Approximate values from a learned model for possibly hypothetical materials (not calculations).

[ML-r2SCAN+rVV10 with HSE06 band edges] trigonal TiS₂ (0001)/cubic Ge (100) stack: valence offset (film less substrate) = -0.1 eV
[ML-r2SCAN+rVV10 with HSE06 band edges] tetragonal CdZnTe₂ (100) [zincblende (110)]/monoclinic BiVO₄ (110) stack: valence offset (film less substrate) = 2.0 eV
[ML-r2SCAN+rVV10 with HSE06 band edges] cubic AlP (110)/tetragonal LaOF (001) stack: valence offset (film less substrate) = 2.4 eV
[ML-r2SCAN+rVV10 with HSE06 band edges] F-43m GaSb(100) on Fm-3m LiCl(100): valence offset (film less substrate) = 4.0 eV
[ML-r2SCAN+rVV10 with HSE06 band edges] Cmc21 K2Se3(110) on P63mc ZnS(10-10) [4H polytype]: valence offset (film less substrate) = 0.8 eV
[ML-r2SCAN+rVV10 with HSE06 band edges] kesterite-type Cu₂ZnGeTe₄ (001)/MoSi2-type OsAl₂ (001) stack: valence offset (film less substrate) = 0.4 eV
[ML-r2SCAN+rVV10 with HSE06 band edges] tetragonal AlInAs₂ (100) [zincblende (110)]/cubic InAs (100) stack: valence offset (film less substrate) = -0.2 eV
[ML-r2SCAN+rVV10 with HSE06 band edges] I4/m XeIF7(001) on F-43m GaP(110), fit 2: valence offset (film less substrate) = -3.1 eV